{"formula": "HfSe3 (001) [P2_1/m] deposited on FeP2 (101) [Pnnm]", "xc": "ML-r2SCAN+rVV10 with HSE06 band edges", "valence-band edge of HfSe3 above that of FeP2 [eV]": 0.20}
{"formula": "KNbO3 (010) [Amm2] deposited on SnO (001) [P4/nmm]", "xc": "ML-r2SCAN+rVV10 with HSE06 band edges", "valence-band edge of KNbO3 above that of SnO [eV]": -3.14}
{"formula": "Cu3TaTe4 (110) [P-43m] deposited on LaVO4 (011) [P2_1/c]", "xc": "ML-r2SCAN+rVV10 with HSE06 band edges", "valence-band edge of Cu3TaTe4 above that of LaVO4 [eV]": 3.74}
{"formula": "Fm-3m PbF2(110) on Ia-3 Dy2O3(110)", "xc": "ML-r2SCAN+rVV10 with HSE06 band edges", "remark": "4f levels left out", "valence-band edge of PbF2 above that of Dy2O3 [eV]": -0.38}
{"formula": "P-31m BaSb2O6(10-11) on P63/mmc SrIn2P2(0001)", "xc": "ML-r2SCAN+rVV10 with HSE06 band edges", "valence-band edge of BaSb2O6 above that of SrIn2P2 [eV]": -3.82}
{"formula": "BaZrO3 (110) [Pm-3m] deposited on Ca3WO6 (10-1) [P2_1/c]", "xc": "ML-r2SCAN+rVV10 with HSE06 band edges", "valence-band edge of BaZrO3 above that of Ca3WO6 [eV]": 0.25}
{"formula": "ZnS (110) [F-43m] deposited on K2SO4 (001) [Pnma]", "xc": "ML-r2SCAN+rVV10 with HSE06 band edges", "valence-band edge of ZnS above that of K2SO4 [eV]": 1.53}
{"formula": "NaCl (110) [Fm-3m] deposited on CdSiAs2 (110) [I-42d]", "xc": "ML-r2SCAN+rVV10 with HSE06 band edges", "valence-band edge of NaCl above that of CdSiAs2 [eV]": -3.89}
{"formula": "P-3m1 MgCl2(0001) on Pna21 MgSiN2(010)", "xc": "ML-r2SCAN+rVV10 with HSE06 band edges", "valence-band edge of MgCl2 above that of MgSiN2 [eV]": -2.54}
{"formula": "P212121 BaGeO3(001) on Cmc21 SrBi2Ta2O9(100)", "xc": "ML-r2SCAN+rVV10 with HSE06 band edges", "valence-band edge of BaGeO3 above that of SrBi2Ta2O9 [eV]": -0.52}
{"formula": "I-42d CuAlTe2(103) on Pa-3 RuTe2(100)", "xc": "ML-r2SCAN+rVV10 with HSE06 band edges", "valence-band edge of CuAlTe2 above that of RuTe2 [eV]": 0.45}
{"formula": "Pnma BaBr2(001) on Pnnm InS(100), fit 3", "xc": "ML-r2SCAN+rVV10 with HSE06 band edges", "valence-band edge of BaBr2 above that of InS [eV]": -0.04}
{"formula": "P63/mmc WSe2(0001) on Ama2 Sr2SnS4(100), fit 2", "xc": "ML-r2SCAN+rVV10 with HSE06 band edges", "valence-band edge of WSe2 above that of Sr2SnS4 [eV]": 0.62}
{"formula": "Li2AgSb (100) [F-43m] deposited on CaCN2 (01-12) [R-3m]", "xc": "ML-r2SCAN+rVV10 with HSE06 band edges", "valence-band edge of Li2AgSb above that of CaCN2 [eV]": 3.48}
{"formula": "I-42m Cu2CdSiTe4(103) on P42/mnm TiO2(110)", "xc": "ML-r2SCAN+rVV10 with HSE06 band edges", "valence-band edge of Cu2CdSiTe4 above that of TiO2 [eV]": 2.85}
{"formula": "P3121 GaPO4(10-10) on P63/mmc CuScO2(10-10)", "xc": "ML-r2SCAN+rVV10 with HSE06 band edges", "valence-band edge of GaPO4 above that of CuScO2 [eV]": -4.46}
{"formula": "CsN3 (110) [I4/mcm] deposited on PbS (100) [Fm-3m]", "xc": "ML-r2SCAN+rVV10 with HSE06 band edges", "valence-band edge of CsN3 above that of PbS [eV]": -1.34}
{"formula": "BiO2 (100) [C2/c] deposited on CsPbBr3 (100) [Pm-3m]", "xc": "ML-r2SCAN+rVV10 with HSE06 band edges", "valence-band edge of BiO2 above that of CsPbBr3 [eV]": -2.42}
{"formula": "LuN (100) [Fm-3m] deposited on Sr3Sn2O7 (100) [Cmcm]", "xc": "ML-r2SCAN+rVV10 with HSE06 band edges", "valence-band edge of LuN above that of Sr3Sn2O7 [eV]": 3.05}
{"formula": "ZrO2 (101) [P4_2/nmc] deposited on CuInS2 (110) [I-42d], fit 2", "xc": "ML-r2SCAN+rVV10 with HSE06 band edges", "valence-band edge of ZrO2 above that of CuInS2 [eV]": -2.85}
{"formula": "BaCu2S2 (001) [Pnma] deposited on YOF (0001) [R-3m]", "xc": "ML-r2SCAN+rVV10 with HSE06 band edges", "valence-band edge of BaCu2S2 above that of YOF [eV]": 3.21}
{"formula": "GeF2 (011) [P2_12_12_1] deposited on LuN (100) [Fm-3m]", "xc": "ML-r2SCAN+rVV10 with HSE06 band edges", "valence-band edge of GeF2 above that of LuN [eV]": -2.00}
{"formula": "SnF3 (111) [Fm-3m] deposited on LaTeF (10-10) [P6_3/mmc]", "xc": "ML-r2SCAN+rVV10 with HSE06 band edges", "valence-band edge of SnF3 above that of LaTeF [eV]": -2.34}
{"formula": "Bi2O2Se (103) [I4/mmm] deposited on CuAlTe2 (110) [I-42d]", "xc": "ML-r2SCAN+rVV10 with HSE06 band edges", "valence-band edge of Bi2O2Se above that of CuAlTe2 [eV]": -1.03}